A fitted model's guesses for possibly hypothetical materials (not calculations).

With ML-r2SCAN meta-GGA, we obtain for TbAlZnCuNO3 (P1, no. 1) an electron band mass of 0.56 m_e.
With ML-r2SCAN meta-GGA, we obtain for Na6FeN4 (P42/nmc, no. 137) an electron band mass of 2.51 m_e.
With ML-r²SCAN+rVV10, we obtain for BaAg2O2 (Pnma, no. 62) an electron band mass of 0.83 m_e.
Calculations on BiCu2F12 (P-1) with ML-r²SCAN+U+rVV10 yield an electron band mass of 4.1 m_e.